{"compound": "tetragonal Cu4Au4In", "space_group": "I4/m, no. 87", "method": "ML-HSE", "predicted band gap Eg [eV]": 0.0}
{"compound": "monoclinic Rb7B3", "space_group": "P21/m, no. 11", "method": "ML-HSE06 with spin-orbit coupling", "predicted band gap Eg [eV]": 0.0}